At the ML-r2SCAN+rVV10 with HSE06 band edges level, magnesium tungstate (010) with a palladium(111) overlayer shows a φBn of 1.37 eV.
According to ML-r2SCAN+rVV10 with HSE06 band edges, potassium tantalate (110) with a copper(001) overlayer has a φBn of -0.38 eV.
According to ML-r2SCAN+rVV10 with HSE06 band edges, lanthanum phosphate (010) with an iridium(111) overlayer has a φBn of 4.26 eV.
At the ML-r2SCAN+rVV10 with HSE06 band edges level, tin monoxide (001) with a zinc(0001) overlayer shows a φBn of -0.27 eV.
At the ML-r2SCAN+rVV10 with HSE06 band edges level, Ni(111) on CaWO4(001) (scheelite structure) shows a φBn of 1.36 eV.
At the ML-r2SCAN+rVV10 with HSE06 band edges level, barium tungstate (001) with a cadmium(0001) overlayer shows a φBn of 1.90 eV.
At the ML-r2SCAN+rVV10 with HSE06 band edges level, CuZn(110) on Si2N2O(110) (sinoite structure) shows a φBn of 4.17 eV.
At the ML-r2SCAN+rVV10 with HSE06 band edges level, Pt(001) on YOF(0001) (rhombohedral oxyfluoride structure) shows a φBn of 4.26 eV.
At the ML-r2SCAN+rVV10 with HSE06 band edges level, potassium tantalate (110) with a CuAu(101) overlayer shows a φBn of -0.17 eV.
According to ML-r2SCAN+rVV10 with HSE06 band edges, V(110) on In2O3(110) (bixbyite structure) has a φBn of -0.62 eV.
At the ML-r2SCAN+rVV10 with HSE06 band edges level, sodium oxide (110) with a rhodium(111) overlayer shows a φBn of 1.14 eV.
According to ML-r2SCAN+rVV10 with HSE06 band edges, magnesium titanate (10−14) with a scandium(0001) overlayer has a φBn of 0.67 eV.
According to ML-r2SCAN+rVV10 with HSE06 band edges, bismuth oxide (−101) with a zinc(0001) overlayer has a φBn of 1.33 eV.
According to ML-r2SCAN+rVV10 with HSE06 band edges, yttrium orthoaluminate (001) with an indium(101) overlayer has a φBn of 3.24 eV.
At the ML-r2SCAN+rVV10 with HSE06 band edges level, lithium niobate (11−20) with a silver(001) overlayer shows a φBn of 0.69 eV.
According to ML-r2SCAN+rVV10 with HSE06 band edges, sodium chloride (001) with a titanium nitride (001) overlayer has a φBn of 1.65 eV.
At the ML-r2SCAN+rVV10 with HSE06 band edges level, Zn(0001) on PbO(001) (litharge structure) shows a φBn of 0.92 eV.
At the ML-r2SCAN+rVV10 with HSE06 band edges level, magnesium oxide (110) with a palladium(001) overlayer shows a φBn of 3.63 eV.
At the ML-r2SCAN+rVV10 with HSE06 band edges level, Pt(111) on Zr-ended CaZrO3(010) (orthorhombic perovskite structure) shows a φBn of 3.05 eV.
According to ML-r2SCAN+rVV10 with HSE06 band edges, Na(110) on Li2O(111) (antifluorite structure) has a φBn of 3.81 eV.
At the ML-r2SCAN+rVV10 with HSE06 band edges level, Co(0001) on Ga2O3(0001) (corundum structure) shows a φBn of 1.90 eV.
According to ML-r2SCAN+rVV10 with HSE06 band edges, yttrium fluoride (010) with a niobium(110) overlayer has a φBn of 3.25 eV.
According to ML-r2SCAN+rVV10 with HSE06 band edges, lithium phosphate (110) with a bismuth(0001) overlayer has a φBn of 5.10 eV.
At the ML-r2SCAN+rVV10 with HSE06 band edges level, magnesium titanate (0001) with a palladium(001) overlayer shows a φBn of 2.52 eV.